W8Se84S8 glass; ML-r2SCAN with HSE06's shift (remark: a learned potential made the glass; this method failed a lab check); estimated Tauc gap: 1.43 eV